Estimated by a model fitted to DFT

| Crystal | Symmetry | Case | Functional | Result |
|---|---|---|---|---|
| monoclinic HfO2 | - | Li_Hf-Mg_Hf complex | ML-estimated HSE06 | binding energy at E_F = the conduction band's bottom -1.08 eV |
| monoclinic ZrO2 | P21/c | complex of Se on the O sublattice and the Mg_Zr substitutional defect at nearest-neighbour separation | ML-estimated HSE06 | binding energy for Mg_Zr(0) + Se_O(+4) → Mg_Zr–Se_O(+4) 2.65 eV |